{"formula": "a-Ti0.9Hf0.1O1.22N0.52/4H-SiC", "xc": "ML-r²SCAN with hybrid band edges", "remark": "a learned potential made the glass; this method failed a lab check", "conduction band offset (CBO, Ti0.9Hf0.1O1.22N0.52 relative to 4H-SiC) [eV]": -0.83}
{"formula": "trigonal Ga7Au12Ba2", "sg": "P-3", "xc": "ML-DFT-r2SCAN", "shear modulus [GPa]": 18.8}
{"formula": "Ta4CO", "sg": "P-3m1", "case": "Ta migration by the vacancy mechanism, path: the easiest", "xc": "ML-r²SCAN on a learned potential's paths", "diffusion barrier [eV]": 2.48}
{"formula": "Co(0001)/ZnAl2O4(001) (spinel type)", "xc": "ML-r²SCAN+rVV10 with HSE06 band edges", "Schottky barrier Φ_n [eV]": 2.65}
{"formula": "orthorhombic Sn2FeSb", "sg": "Cmc21", "case": "Sn_{i} migration, path: the easiest", "xc": "ML-r²SCAN on a learned potential's paths", "diffusion barrier [eV]": 0.30}
{"formula": "amorphous Si55B23Al16Na6 oxide", "xc": "ML-DFT-r2SCAN", "remark": "a learned potential made the glass", "static dielectric constant": 4.37}
{"formula": "amorphous 91.9TeO2·5.4Al2O3·2.7La2O3", "xc": "ML-DFT-HSE06", "remark": "a learned potential made the glass", "estimated E_g including tail states [eV]": 3.46}
{"formula": "triclinic Te2OCl8", "sg": "P1", "xc": "ML-r²SCAN+U+rVV10 and HSE06", "static dielectric constant ε_0": 8.4}
{"formula": "triclinic ZrN4O12", "sg": "P-1", "xc": "ML-DFT-r2SCAN", "static dielectric constant ε_0": 6.49}
{"formula": "Zn0.125Cd0.875S0.875Te0.125/InP interface grown on InP(001)", "xc": "ML-HSE06 with spin–orbit coupling", "remark": "this method failed a lab check", "CBM of InP relative to Zn0.125Cd0.875S0.875Te0.125 [eV]": 0.13}
{"formula": "monoclinic NbV2Si3SnPt", "sg": "Pm", "case": "(011) surface", "xc": "ML-DFT-r2SCAN", "work function [eV]": 4.51}
{"formula": "amorphous 85.7SiO2·9.1Ta2O5·5.1Y2O3", "xc": "an ML model of a learned potential", "mass per unit volume [g/cm^3]": 3.22}
{"formula": "monoclinic BiVO4(110) with a CaF2(111) overlayer", "xc": "ML-r²SCAN+rVV10", "remark": "this method failed a lab check", "interface separation energy [J/m2]": 0.43}
{"formula": "HfNi2Si2", "sg": "I4/mmm", "case": "(103) surface", "xc": "ML-r²SCAN+rVV10", "γ_surf [J/m2]": 2.05}
{"formula": "trigonal ZnAgSbO6", "sg": "P-31c", "xc": "ML-DFT-r2SCAN", "shear modulus [GPa]": 49}
{"formula": "HfS2(0001)/cubic GeTe(111) heterojunction", "xc": "ML-r²SCAN+rVV10 with HSE06 band edges", "VBM of HfS2 relative to GeTe [eV]": -1.76}
{"formula": "trigonal CdYSbSe", "sg": "P3m1", "case": "point defect V_{Se}[0], μ_Se at the Se-rich limit", "xc": "ML-r²SCAN+rVV10", "E_f [eV]": 3.87}
{"formula": "orthorhombic VLi2RbO4", "sg": "Pna21", "xc": "ML-DFT-r2SCAN", "remark": "without LO-TO splitting", "highest Γ-point phonon frequency [cm-1]": 918}
{"formula": "tetragonal Zn3In4Ti", "sg": "P4/mmm", "xc": "ML-DFT-r2SCAN", "plasma frequency [eV]": 4.66}
{"formula": "orthorhombic Mo4Mn3Cu3B20", "sg": "Imm2", "xc": "ML-r²SCAN, quasi-harmonic to first order", "mean linear thermal expansion coefficient at room temperature from r2SCAN [×10⁻⁶ K⁻¹]": 6.7}
{"formula": "trigonal Co4Mn2NbSb4", "sg": "P3", "xc": "ML-DFT-r2SCAN", "plasma frequency [eV]": 1.90}
{"formula": "orthorhombic Nb3Ti3Te", "sg": "Cmmm", "case": "(010) surface", "xc": "ML-DFT-PBEsol", "work function [eV]": 4.11}
{"formula": "glassy (SnO2)0.667(Ga2O3)0.111(GeO2)0.222", "xc": "ML-r²SCAN with HSE06's shift", "remark": "a learned potential made the glass; this method failed a lab check", "estimated band gap energy by the Tauc method [eV]": 2.53}
{"formula": "tetragonal NiSb2", "sg": "I4/mcm", "case": "single Sb ↔ Ni site swap, charge: 0", "xc": "ML-DFT-r2SCAN", "formation energy of a close antisite pair [eV]": 2.57}
{"formula": "TiO2(112) [I41/amd] with a KBr(100) overlayer", "xc": "ML-r²SCAN+rVV10", "remark": "this method failed a lab check", "interface separation energy [J/m2]": 0.30}
{"formula": "rhombohedral Ga2AuPtY", "sg": "R-3", "xc": "ML-DFT-r2SCAN", "plasma frequency [eV]": 4.39}
{"formula": "NiBrCl3 bilayer", "xc": "ML-r²SCAN+rVV10", "remark": "this method failed a lab check", "separation work [J/m2]": 0.228}
{"formula": "rhombohedral CuB2O4", "sg": "R-3", "case": "(2-1-16) surface", "xc": "ML-r²SCAN+U", "ionisation energy [eV]": 6.86}
{"formula": "glassy Si0.65Hf0.35O0.396N1.07", "xc": "ML-r²SCAN+rVV10", "remark": "a learned potential made the glass", "density (d) [g/cm^3]": 5.63}
{"formula": "In0.4375Al0.0625Ga0.5P/Al0.375Ga0.625As0.75P0.25 interface grown on GaAs(001)", "xc": "ML-HSE06 with spin–orbit coupling", "remark": "this method failed a lab check", "VBM of In0.4375Al0.0625Ga0.5P relative to Al0.375Ga0.625As0.75P0.25 [eV]": -0.22}
{"formula": "tetragonal Ga2AsP3O14", "sg": "I-42m", "xc": "ML-r²SCAN+U and HSE06", "electronic part of the relative permittivity (ε_el)": 2.71}
{"formula": "trigonal Cu7Mn2Si3", "sg": "P-3m1", "case": "(0001) surface", "xc": "ML-DFT-r2SCAN", "work function [eV]": 4.29}